Properties predicted by machine learning for known or invented materials (not simulated directly)

| compound | space group | method | magnetic moment [μB per atom] |
|---|---|---|---|
| Sc2CaI8 | C2/m | ML-r²SCAN+rVV10 | 0.000 |